Values estimated by a neural network for possibly hypothetical materials.

ML-r2SCAN with HSE06 band edges run on LiSm2YTe5 (P2/c), N_Te, under the most favorable growth conditions for the defect (remark: further charges may be stable) finished: formation energy with Fermi level in mid gap = 1.55 eV
an ML model of the study of a defect (r2SCAN, against HSE06's band edges, with one trapped carrier's self-interaction removed) run on MgHgO2 (R-3m), Sb_Mg (remark: further charges may be stable) finished: defect's formation energy in mid-gap, under the growth that favours it = 1.04 eV
ML-r2SCAN+rVV10 with HSE06 band edges run on BeCdSn2As4 (I-4), Ga_Sn, under the most favorable growth conditions for the defect (remark: further charges may be stable) finished: formation energy with Fermi level in mid gap = 0.12 eV
ML-r2SCAN with HSE06 band edges run on Pb2(BO3)Br (P321), Te_Br, under the most favorable growth conditions for the defect (remark: further charges may be stable) finished: formation energy with Fermi level in mid gap = 0.74 eV
ML-r2SCAN+rVV10 with HSE06 band edges run on diindium trisulfide (C2/m), In_S, under the most favorable growth conditions for the defect (remark: further charges may be stable) finished: formation energy with Fermi level in mid gap = 0.31 eV
ML-r2SCAN+rVV10 with HSE06 band edges run on germanium disulphide (P2_1/c), O_S, under the most favorable growth conditions for the defect (remark: further charges may be stable) finished: formation energy with Fermi level in mid gap = 0.34 eV
ML-r2SCAN with HSE06 band edges run on Sr2Zr7O16 (R-3), Zr_Sr, under the most favorable growth conditions for the defect (remark: further charges may be stable) finished: formation energy with Fermi level in mid gap = -2.35 eV
an ML model of the study of a defect (r2SCAN, against HSE06's band edges) run on Na3ErAl2S6 (C2/m), P_S (remark: further charges may be stable) finished: defect's formation energy in mid-gap, under the growth that favours it = 1.26 eV
ML-r2SCAN with HSE06 band edges run on Eu2B5O9Cl (Pnn2), Se on Cl's site, in the growth that favours it most (remark: further charges may be stable) finished: formation energy with Fermi level in mid gap = 0.79 eV
ML-r2SCAN with HSE06 band edges run on TaON (P21/c), Ti on Ta's site, in the growth that favours it most (remark: further charges may be stable) finished: formation energy with Fermi level in mid gap = 1.52 eV
ML-r2SCAN with HSE06 band edges run on zinc diphosphide (P2_1/c), Te_P, under the most favorable growth conditions for the defect (remark: further charges may be stable) finished: formation energy with Fermi level in mid gap = 1.48 eV
ML-r2SCAN+rVV10 with HSE06 band edges run on SbSe2 (C2/m), V_Se, under the most favorable growth conditions for the defect (remark: further charges may be stable) finished: formation energy with Fermi level in mid gap = 0.58 eV
ML-r2SCAN with HSE06 band edges run on aluminium orthovanadate (Cmm2), O_i, under the most favorable growth conditions for the defect (remark: further charges may be stable) finished: formation energy with Fermi level in mid gap = 3.67 eV
an ML model of the study of a defect (r2SCAN, against HSE06's band edges) run on In6MoO12 (R-3), Pd on In's site (remark: further charges may be stable) finished: defect's formation energy in mid-gap, under the growth that favours it = 0.75 eV
ML-r2SCAN with HSE06 band edges run on Ca2BiVO6 (Cmc2_1), Hf_V, under the most favorable growth conditions for the defect (remark: further charges may be stable) finished: formation energy with Fermi level in mid gap = 0.60 eV
ML-r2SCAN+rVV10 with HSE06 band edges run on tantalum oxide trifluoride (Cmcm), In_F, under the most favorable growth conditions for the defect (remark: further charges may be stable) finished: formation energy with Fermi level in mid gap = -1.01 eV
ML-r2SCAN+rVV10 with HSE06 band edges run on HgCd2Se3 (Cc), La on Hg's site, in the growth that favours it most (remark: further charges may be stable) finished: formation energy with Fermi level in mid gap = 1.07 eV
ML-r2SCAN+rVV10 with HSE06 band edges run on BaNi2S4 (P2_1/m), Al_Ni, under the most favorable growth conditions for the defect (remark: further charges may be stable) finished: formation energy with Fermi level in mid gap = 1.13 eV
an ML model of the study of a defect (r2SCAN, against HSE06's band edges, with one trapped carrier's self-interaction removed) run on Ca3SiO5 (P63mc), interstitial H (remark: further charges may be stable) finished: defect's formation energy in mid-gap, under the growth that favours it = 0.81 eV
an ML model of the study of a defect (r2SCAN, against HSE06's band edges) run on Y4Al4O11 (P1), Sr_Al (remark: further charges may be stable) finished: defect's formation energy in mid-gap, under the growth that favours it = 3.09 eV
ML-r2SCAN with HSE06 band edges run on Mg5ZnO6 (C2/m), In_Zn, under the most favorable growth conditions for the defect (remark: further charges may be stable) finished: formation energy with Fermi level in mid gap = 0.61 eV
ML-r2SCAN with HSE06 band edges run on Sr3Y2O6 (I4/mmm), Zr_Y, under the most favorable growth conditions for the defect (remark: further charges may be stable) finished: formation energy with Fermi level in mid gap = -1.33 eV
an ML model of the study of a defect (r2SCAN+rVV10, against HSE06's band edges) run on AgMg2AlTe4 (I-42m), vanadium substituting for Al (remark: further charges may be stable) finished: defect's formation energy in mid-gap, under the growth that favours it = 0.93 eV